These calculated values have been blurred a little, so none is exact

{"formula": "α-GaN", "case": "complex of B substituting for Ga and substitutional Li on the Ga sublattice", "xc": "approximate HSE06", "remark": "the host may rearrange around B_Ga–Li_Ga(+1)", "binding energy (positive if they attract) (B_Ga(0) + Li_Ga(+1) → B_Ga–Li_Ga(+1)) [eV]": 1.37}
{"formula": "ferroelectric orthorhombic HfO2", "case": "La replacing a Hf atom next to Zr on the Hf site", "xc": "approximate HSE06", "neutral-state association energy [eV]": -0.07}
{"formula": "tetragonal SrTiO3", "case": "1NN complex of substitutional Mg on the Ti site with the Nb_Ti substitutional defect", "xc": "approximate HSE06", "remark": "sensitive to the host's soft mode; the perfect host can distort, which the reference lacks; the host may rearrange around Mg_Ti–Nb_Ti(+1); the host may rearrange around Mg_Ti(0)", "complex binding energy with E_F at the host's own trapped hole's level [eV]": -0.09}
{"formula": "α-Al2O3", "case": "1NN complex of C occupying one O site with a single C atom replacing O", "xc": "approximate HSE06", "remark": "C_O–C_O(+4) may not be converged; the host may rearrange around C_O–C_O(+4); a level of C_O–C_O may be missing", "binding energy associated with C_O(+2) + C_O(+2) → C_O–C_O(+4) [eV]": 3.13}
{"formula": "4H-SiC", "case": "complex of substitutional aluminum on the silicon sublattice and a vacant silicon site", "xc": "approximate HSE06", "remark": "Al_Si–v_Si(-1) can rearrange into a lower defect; Al_Si–v_Si can rearrange into a lower defect; v_Si can rearrange into a lower defect", "pair binding energy for a Fermi level at mid-gap [eV]": 0.13}
{"formula": "2H-MoS2", "sg": "P63/mmc", "case": "Ta-on-Mo substitution as a nearest neighbour of the S vacancy", "xc": "approximate HSE06", "binding energy (positive if they attract) (Ta_Mo(-1) + v_S(0) → Ta_Mo–v_S(-1)) [eV]": 0.39}
{"formula": "c-Si", "case": "B on the Si sublattice next to Au on the Si sublattice", "xc": "approximate HSE06", "binding energy (positive if they attract) (Au_Si(+1) + B_Si(-1) → Au_Si–B_Si(0)) [eV]": 0.45}
{"formula": "zinc-blende GaAs", "case": "nearest-neighbor pair of Si replacing a Ga atom and an O atom occupying an As site", "xc": "approximate HSE06", "binding energy for all-neutral constituents [eV]": 1.45}
{"formula": "β-Ga2O3", "case": "Ca on Ga's site next to Zn on Ga's site", "xc": "approximate HSE06", "binding energy of the pair in charge state -1 [eV]": -0.26}
{"formula": "monoclinic ZrO2", "case": "F_i defect in the first coordination shell of one Al atom in place of a host Zr atom", "xc": "approximate HSE06", "remark": "Al_Zr–F_i(0) can rearrange into a lower defect; Al_Zr–F_i can rearrange into a lower defect; the host may rearrange around F_i(0); F_i can rearrange into a lower defect", "charge-neutral pair binding energy [eV]": 1.6}
{"formula": "cubic BN", "case": "one Mg atom in place of a host B atom directly beside the H interstitial", "xc": "approximate HSE06", "binding energy of the complex formed via Mg_B(0) + H_i(+1) → Mg_B–H_i(+1) [eV]": 1.41}
{"formula": "wurtzite AlN", "case": "complex of S at a N site and a V_N vacancy", "xc": "approximate HSE06", "binding energy (positive if they attract) (S_N(0) + v_N(-2) → S_N–v_N(-2)) [eV]": 1.24}